A fitted model's guesses.

an ML model of a dielectric-dependent hybrid+SOC run on junction between LaLu0.5Ga0.5O3 and LaY0.25Sc0.75O3 grown on Ba0.5Ca0.5SnO3(001) (remark: this method failed a lab check) finished: VBM of LaGa0.5Lu0.5O3 relative to LaSc0.75Y0.25O3 = 0.2 eV
ML-r2SCAN+rVV10 with HSE06 band edges run on Pt(001) on SnO2(101) finished: electron Schottky barrier = 0.4 eV